Output of a DFT surrogate:

amorphous SiO2/HfO2 with an oxide layer of B, at 3.6×10¹⁴ cations/cm²; ML-r²SCAN (remark: a learned potential made the glass; this method failed a lab check; the HfO2 is largely crystalline); threshold shift -0.140 V
stack with a mixed oxide of boron (75%) and bismuth (25%) between amorphous SiO2 and amorphous HfO2; ML-r²SCAN (remark: a learned potential made the glass; this method failed a lab check; the HfO2 is largely crystalline); threshold shift -0.454 V
stack with a mixed oxide of niobium (75%) and indium (25%) between amorphous SiO2 and amorphous HfO2; ML-r²SCAN (remark: a learned potential made the glass; this method failed a lab check; the HfO2 is largely crystalline); threshold shift -0.177 V
stack with a mixed oxide of tungsten (75%) and strontium (25%) between amorphous SiO2 and amorphous HfO2; ML-r²SCAN (remark: a learned potential made the glass; this method failed a lab check; the HfO2 is largely crystalline); threshold shift -0.499 V
amorphous SiO2/HfO2 with an oxide layer of 75% La and 25% V; ML-r²SCAN (remark: a learned potential made the glass; this method failed a lab check; the HfO2 is largely crystalline); threshold shift -0.502 V
stack with a mixed oxide of dysprosium (75%) and tellurium (25%) between amorphous SiO2 and amorphous HfO2; ML-r²SCAN (remark: a learned potential made the glass; this method failed a lab check; the HfO2 is largely crystalline); threshold shift -0.418 V
stack with a mixed oxide of indium (50%) and strontium (50%) between amorphous SiO2 and amorphous HfO2; ML-r²SCAN (remark: a learned potential made the glass; this method failed a lab check; the HfO2 is largely crystalline); threshold shift -0.776 V
amorphous SiO2/HfO2 with an oxide layer of 75% Sc and 25% Ca; ML-r²SCAN (remark: a learned potential made the glass; this method failed a lab check; the HfO2 is largely crystalline); threshold shift -0.333 V
stack with a mixed oxide of tungsten (75%) and actinium (25%) between amorphous SiO2 and amorphous HfO2; ML-r²SCAN (remark: a learned potential made the glass; this method failed a lab check; the HfO2 is largely crystalline); threshold shift -0.352 V
stack with a mixed oxide of barium (75%) and lutetium (25%) between amorphous SiO2 and amorphous HfO2; ML-r²SCAN (remark: a learned potential made the glass; this method failed a lab check; the HfO2 is largely crystalline); threshold shift -1.128 V
stack with a mixed oxide of holmium (50%) and tungsten (50%) between amorphous SiO2 and amorphous HfO2; ML-r²SCAN (remark: a learned potential made the glass; this method failed a lab check; the HfO2 is largely crystalline); threshold shift -0.187 V
stack with a mixed oxide of barium (50%) and titanium (50%) between amorphous SiO2 and amorphous HfO2; ML-r²SCAN (remark: a learned potential made the glass; this method failed a lab check; the HfO2 is largely crystalline); threshold shift -0.776 V
stack with a mixed oxide of germanium (75%) and gallium (25%) between amorphous SiO2 and amorphous HfO2; ML-r²SCAN (remark: a learned potential made the glass; this method failed a lab check; the HfO2 is largely crystalline); threshold shift -0.006 V
stack with a mixed oxide of tellurium (75%) and zirconium (25%) between amorphous SiO2 and amorphous HfO2; ML-r²SCAN (remark: a learned potential made the glass; this method failed a lab check; the HfO2 is largely crystalline); threshold shift -0.718 V
amorphous SiO2/HfO2 with an oxide layer of 75% V and 25% Tb; ML-r²SCAN (remark: a learned potential made the glass; this method failed a lab check; the HfO2 is largely crystalline); threshold shift -0.222 V
stack with a mixed oxide of lithium (50%) and magnesium (50%) between amorphous SiO2 and amorphous HfO2; ML-r²SCAN (remark: a learned potential made the glass; this method failed a lab check; the HfO2 is largely crystalline); threshold shift -0.658 V
stack with a mixed oxide of rubidium (50%) and germanium (50%) between amorphous SiO2 and amorphous HfO2; ML-r²SCAN (remark: a learned potential made the glass; this method failed a lab check; the HfO2 is largely crystalline); threshold shift -1.126 V
amorphous SiO2/HfO2 with an oxide layer of 50% Ba and 50% Sm; ML-r²SCAN (remark: a learned potential made the glass; this method failed a lab check; the HfO2 is largely crystalline); threshold shift -1.003 V
stack with a mixed oxide of neodymium (75%) and lutetium (25%) between amorphous SiO2 and amorphous HfO2; ML-r²SCAN (remark: a learned potential made the glass; this method failed a lab check; the HfO2 is largely crystalline); threshold shift -0.497 V
stack with a mixed oxide of indium (50%) and samarium (50%) between amorphous SiO2 and amorphous HfO2; ML-r²SCAN (remark: a learned potential made the glass; this method failed a lab check; the HfO2 is largely crystalline); threshold shift -0.321 V
stack with a mixed oxide of molybdenum (75%) and scandium (25%) between amorphous SiO2 and amorphous HfO2; ML-r²SCAN (remark: a learned potential made the glass; this method failed a lab check; the HfO2 is largely crystalline); threshold shift -0.197 V
stack with a mixed oxide of dysprosium (50%) and protactinium (50%) between amorphous SiO2 and amorphous HfO2; ML-r²SCAN (remark: a learned potential made the glass; this method failed a lab check; the HfO2 is largely crystalline); threshold shift -0.183 V
amorphous SiO2/HfO2 with an oxide layer of 50% Po and 50% Zr; ML-r²SCAN (remark: a learned potential made the glass; this method failed a lab check; the HfO2 is largely crystalline); threshold shift -0.679 V
amorphous SiO2/HfO2 with an oxide layer of 50% C and 50% Li; ML-r²SCAN (remark: a learned potential made the glass; this method failed a lab check; the HfO2 is largely crystalline); threshold shift -0.936 V
stack with a mixed oxide of lanthanum (50%) and neodymium (50%) between amorphous SiO2 and amorphous HfO2; ML-r²SCAN (remark: a learned potential made the glass; this method failed a lab check; the HfO2 is largely crystalline); threshold shift -0.621 V
stack with a mixed oxide of gallium (50%) and indium (50%) between amorphous SiO2 and amorphous HfO2; ML-r²SCAN (remark: a learned potential made the glass; this method failed a lab check; the HfO2 is largely crystalline); threshold shift -0.037 V
amorphous SiO2/HfO2 with an oxide layer of Cs; ML-r²SCAN (remark: a learned potential made the glass; this method failed a lab check; the HfO2 is largely crystalline); threshold shift -2.185 V
stack with a mixed oxide of molybdenum (75%) and lead (25%) between amorphous SiO2 and amorphous HfO2; ML-r²SCAN (remark: a learned potential made the glass; this method failed a lab check; the HfO2 is largely crystalline); threshold shift -0.473 V
stack with a mixed oxide of magnesium (75%) and aluminum (25%) between amorphous SiO2 and amorphous HfO2; ML-r²SCAN (remark: a learned potential made the glass; this method failed a lab check; the HfO2 is largely crystalline); threshold shift -0.254 V
amorphous SiO2/HfO2 interface modified by a layer of rubidium oxide; ML-r²SCAN (remark: a learned potential made the glass; this method failed a lab check; the HfO2 is largely crystalline); threshold shift -2.192 V
stack with a mixed oxide of praseodymium (50%) and titanium (50%) between amorphous SiO2 and amorphous HfO2; ML-r²SCAN (remark: a learned potential made the glass; this method failed a lab check; the HfO2 is largely crystalline); threshold shift -0.325 V
stack with a mixed oxide of barium (75%) and tellurium (25%) between amorphous SiO2 and amorphous HfO2; ML-r²SCAN (remark: a learned potential made the glass; this method failed a lab check; the HfO2 is largely crystalline); threshold shift -1.191 V